Estimates for ideal, clean interfaces

With ML-r2SCAN+rVV10, we obtain for TaN(10-10) (P-6m2) on a Nb3Te(110) substrate an ideal work of separation (W_sep) of 3.6 J m-2.
Calculations on LaRu2(111) on a BeO2H2(101) substrate with ML-r2SCAN+rVV10 (remark: this method failed a lab check: work of separation) yield an ideal work of separation (W_sep) of 0.8 J m-2.
Calculations on Li2PdO2(001) on a GaSb(100) substrate with ML-r2SCAN+rVV10 yield an ideal work of separation (W_sep) of 0.5 J m-2.
Calculations on ZrTe(11-20) on a CaO(100) substrate with ML-r2SCAN+rVV10 (remark: this method failed a lab check: work of separation) yield an ideal work of separation (W_sep) of 0.7 J m-2.
Calculations on P6222 TaGe2(10-11) on Pnnm NiSb2(010) with ML-r2SCAN+rVV10 yield an ideal work of separation (W_sep) of 1.8 J m-2.
With ML-r2SCAN+rVV10, we obtain for the Sc(0001)/Mg-terminated cubic perovskite-type KMgF3(001) interface (remark: this method failed a lab check: a work of adhesion's change between two substrates) a separation work of 0.9 J m-2.
With ML-r2SCAN+rVV10, we obtain for Im-3m W(100) on P-6m2 TaN(10-10) an ideal work of separation (W_sep) of 3.8 J m-2.
Calculations on Pm-3n Mo3Ga(111) on P63/mmc Ru(10-10) with ML-r2SCAN+rVV10 yield an ideal work of separation (W_sep) of 5.1 J m-2.
With ML-r2SCAN+rVV10, we obtain for TbMg(100) on a LaCuOS(001) substrate (remark: this method failed a lab check: work of separation) an ideal work of separation (W_sep) of 2.6 J m-2.
Calculations on Ti4O5(101) on a LaYO3(001) substrate with ML-r2SCAN+rVV10 (remark: this method failed a lab check: work of separation) yield an ideal work of separation (W_sep) of 2.1 J m-2.
Calculations on the Ni(001)/rock salt-type NaCl(001) interface with ML-r2SCAN+rVV10 (remark: this method failed a lab check: a work of adhesion's change between two substrates) yield a separation work of 0.6 J m-2.
Calculations on Pd2Si(10-10) on an AlInP2(100) [zincblende (110)] substrate with ML-r2SCAN+rVV10 (remark: this method failed a lab check: work of separation) yield an ideal work of separation (W_sep) of 1.9 J m-2.